Within ML-HSE06 + SOC, the GaAs/InxAl1−xAs (x = 0.8125) heterojunction, coherently strained to (001)-oriented GaAs is found to have a predicted first layer's gap of 1.29 eV.
the AlP1−xSbx (x = 0.125)/HgxMg1−xS (x = 0.0625) heterojunction, coherently strained to (110)-oriented ZnSe was studied in ML-HSE06 + SOC, where its predicted first layer's gap equals 1.66 eV.